Surrogate-model predictions

When interstitial Mo (Mo$_\text{i}$) diffusion in SiC (F$\bar{4}$3m) (3C, q = +2) is calculated with ML-estimated r²SCAN, the migration barrier is 2.41 eV.
When Te migration by the interstitial mechanism in HfO2 (Pca21) (polar orthorhombic, charge +6) is calculated with ML-predicted r²SCAN, the migration barrier is 2.85 eV.
We ran surrogate HSE on interstitial Sn (Sn$_\text{i}$) diffusion in GaSb (F$\bar{4}$3m) (zinc-blende, q = +2) and found that its migration barrier is 1.21 eV.
We ran ML-predicted r²SCAN on interstitial Mo (Mo$_\text{i}$) diffusion in AlN (P6$_{3}$mc) (wurtzite, q = 0) and found that its migration barrier is 2.45 eV.
We ran estimated HSE on interstitial C (C$_\text{i}$) diffusion in ordered Si$_{0.5}$Ge$_{0.5}$ (F$\bar{4}$3m) (ordered zinc-blende, q = +2) and found that its migration barrier is 0.87 eV.
We ran ML-estimated HSE on interstitial Ag (Ag$_\text{i}$) diffusion in Al$_{2}$O$_{3}$ (C2/m) (θ-phase, q = 0) and found that its migration barrier is 0.19 eV.
We ran estimated r²SCAN on Nb migration by the interstitial mechanism in WS2 (P63/mmc) (bulk 2H, charge +2) and found that its migration barrier is 1.4 eV.
When vacancy-mediated Ag diffusion on the B sublattice in BAs (F$\bar{4}$3m) (zinc-blende, q = 0) is calculated with ML-HSE, the migration barrier is 3.57 eV.
We ran surrogate r²SCAN on Ta migration by the vacancy mechanism in Pt (Fm-3m) (fcc, on Pt's site, paired with a vacancy of Pt) and found that its migration barrier is 1.51 eV.
When interstitial Ta (Ta$_\text{i}$) diffusion in TiO$_{2}$ (P4$_{2}$/mnm) (rutile, q = +5) is calculated with ML-predicted r²SCAN, the migration barrier is 1.32 eV.
When interstitial Ti (Ti$_\text{i}$) diffusion in SnO (P4/nmm) (tetragonal, q = +2) is calculated with ML-HSE, the migration barrier is 1.08 eV.
When interstitial Fe (Fe$_\text{i}$) diffusion in C (Fd$\bar{3}$m) (diamond-cubic, q = 0) is calculated with ML-estimated r²SCAN, the migration barrier is 1.26 eV.
We ran ML-HSE on vacancy-mediated As diffusion on the S sublattice in ZnS (F$\bar{4}$3m) (zinc-blende, q = +3) and found that its migration barrier is 1.75 eV.
We ran surrogate r²SCAN on vacancy-mediated Cd diffusion on the Mo sublattice in Mo (Im$\bar{3}$m) (bcc) and found that its migration barrier is 1.56 eV.
We ran estimated r²SCAN on interstitial Zr (Zr$_\text{i}$) diffusion in LaAlO$_{3}$ (R$\bar{3}$c) (rhombohedral, q = +4) and found that its migration barrier is 2.93 eV.
We ran ML-r²SCAN on interstitial S (S$_\text{i}$) diffusion in GaN (P6$_{3}$mc) (wurtzite, q = +2) and found that its migration barrier is 1.21 eV.
When S migration by the interstitial mechanism in CaF2 (Fm-3m) (fluorite-type, charge +2) is calculated with ML-estimated r²SCAN, the migration barrier is 1.43 eV.
We ran ML-estimated HSE on interstitial Ba (Ba$_\text{i}$) diffusion in BN (P6$_{3}$/mmc) (hexagonal, q = +2) and found that its migration barrier is 0.51 eV.
We ran ML-r²SCAN on interstitial Mn (Mn$_\text{i}$) diffusion in ZnO (P6$_{3}$mc) (wurtzite, q = 0) and found that its migration barrier is 0.52 eV.
We ran ML-estimated HSE on Ti migration by the interstitial mechanism in BeO (P63mc) (wurtzite, charge 0) and found that its migration barrier is 1.54 eV.
When vacancy-mediated B diffusion on the Ta sublattice in Ta (Im$\bar{3}$m) (bcc) is calculated with ML-estimated r²SCAN, the migration barrier is 1.32 eV.
We ran ML-r²SCAN on interstitial N (N$_\text{i}$) diffusion in Sc$_{2}$O$_{3}$ (Ia$\bar{3}$) (bixbyite, q = +1) and found that its migration barrier is 1.51 eV.
When interstitial Ga (Ga$_\text{i}$) diffusion in ZnSe (F$\bar{4}$3m) (zinc-blende, q = +3) is calculated with estimated r²SCAN, the migration barrier is 1.22 eV.
We ran estimated r²SCAN on vacancy-mediated Lu diffusion on the La sublattice in La$_{2}$O$_{3}$ (P$\bar{3}$m1) (hexagonal, q = -3) and found that its migration barrier is 1.93 eV.